Estimates, from a fitted model

# ML-estimated bandgap [eV]
Ba<sub>0.9</sub>Sr<sub>0.1</sub>Nb<sub>2</sub>O<sub>6</sub>: 3.44
Ge<sub>0.14</sub>Sn<sub>0.86</sub>S: 1.26
Mg<sub>6</sub>V<sub>3</sub>Si<sub>3</sub>N<sub>13</sub>: 2.25
Bi1.4Sb0.6Te1.26Se1.74 (R-3m): 0.25
Cs<sub>2</sub>Pt<sub>3</sub>Se<sub>0.08</sub>S<sub>3.92</sub> (No. 69): 1.86
Fe<sub>2</sub>Mo<sub>2.99</sub>W<sub>0.01</sub>O<sub>8</sub>: 1.04
La(GaSe<sub>2</sub>)<sub>3</sub>: 2.21
Cs<sub>7</sub>Hg<sub>10</sub>Br<sub>27</sub>: 3.08
NdRe<sub>3</sub>O<sub>12</sub>: 3.69
PbSmCuS<sub>3</sub>: 1.69
CdLiRbS<sub>2</sub>: 2.95
Na2Si2Hg3Se8: 2.27
Cs<sub>6</sub>Al<sub>2</sub>ZnSn<sub>3</sub>Se<sub>13</sub>: 2.11
Ag<sub>0.021</sub>Cu<sub>0.399</sub>Bi<sub>2</sub>Se<sub>3</sub>: 0.63
CsSeO<sub>4</sub>: 4.61
YbCrWO<sub>6</sub>: 2.68
Dy4Se0.12Te2.88S4: 1.41
TlSiH<sub>6</sub>C<sub>2</sub>NCl<sub>2</sub>: 4.12
LiCuSrF<sub>5</sub>: 4.11
Ca<sub>2</sub>ZnAs<sub>2</sub>: 1.49
Li0.4Cu1.6ZnSnS4: 1.58
In<sub>0.8</sub>Al<sub>0.2</sub>As (No. 216): 0.83
GeAlBO<sub>4</sub> (No. 62): 4.39
Ba<sub>11</sub>Ti<sub>10</sub>S<sub>31</sub>: 0.30
Sr<sub>2</sub>Sb<sub>2</sub>O<sub>5</sub> (No. 2): 3.19
Na4Cd(GeS3)2: 2.91
AgBi(SbS3)2: 1.20
Ta2Ni3BPS12: 1.30
GaIn<sub>3</sub>(BO<sub>3</sub>)<sub>4</sub>: 4.72
Li<sub>1.4</sub>Na<sub>0.6</sub>GeO<sub>3</sub>: 5.57
Ba<sub>2</sub>AlSbO<sub>6</sub>: 3.82
Sr<sub>2</sub>B<sub>6</sub>O<sub>11</sub>: 6.98